Estimates from a network trained on simulations (not first-principles results)

| Crystal | Symmetry | Method | E_surf [J/m^2] |
|---|---|---|---|
| K2PtBr6(110) | No. 225 | ML-r2SCAN+rVV10 | 0.20 |